# Output of a DFT surrogate for real and hypothetical materials

* B1 Mo1 S5 Tl1 (space group P2₁/c, No. 14): ML-r²SCAN+rVV10 (remark: without LO-TO splitting) maximum zone-center phonon frequency (no LO-TO splitting) 713 cm^-1